Surrogate-model predictions

P-3m1 PtSe2(0001) on C2/c Y2SiO5(20-1); surrogate r2SCAN+rVV10 (remark: this method failed a lab check: work of separation); work of separation 0.44 J m⁻²
Fm-3m Au(100) on F-43m ZrCoBi(110); surrogate r2SCAN+rVV10 (remark: this method failed a lab check: work of separation); work of separation 2.36 J m⁻²
hexagonal BaNiO₃(101̄0) covered by C40 NbGe₂(0001); surrogate r2SCAN+rVV10 (remark: this method failed a lab check: work of separation); work of separation 0.85 J m⁻²
I4/mcm Ta2B(001) on I41/a BaWO4(001); surrogate r2SCAN+rVV10 (remark: this method failed a lab check: work of separation); work of separation 1.35 J m⁻²